A fitted model's guesses for real and hypothetical materials (not first-principles results)

- CaHf$_4$O$_9$ (I-4, tetragonal): ML-r²SCAN phonon contribution to the Helmholtz free energy (T = 100 K) 63.9 meV/atom
- BiCu$_2$F$_8$Na (I422, tetragonal): ML-r²SCAN phonon contribution to the Helmholtz free energy (T = 100 K) 42.6 meV/atom
- MgTeO2 (Pmc21): ML-r²SCAN+rVV10 phonon contribution to the Helmholtz free energy (T = 100 K) 56.5 meV/atom
- CuN$_4$P$_4$Ru (P4$_2$/mcm, tetragonal): ML-r²SCAN phonon contribution to the Helmholtz free energy (T = 100 K) 84.4 meV/atom
- Ca$_2$F$_{10}$InSc (C2/c, monoclinic): ML-r²SCAN phonon contribution to the Helmholtz free energy (T = 100 K) 47.4 meV/atom
- Cr$_3$Nb$_3$Se$_8$Zr (P4/mmm, tetragonal): ML-r²SCAN+rVV10 phonon contribution to the Helmholtz free energy (T = 100 K) 27.0 meV/atom
- BaGaInSe$_4$ (P2/c, monoclinic): ML-r²SCAN+rVV10 phonon contribution to the Helmholtz free energy (T = 100 K) 16.6 meV/atom
- Y2HfS5 (Pnma): ML-r²SCAN phonon contribution to the Helmholtz free energy (T = 100 K) 35.3 meV/atom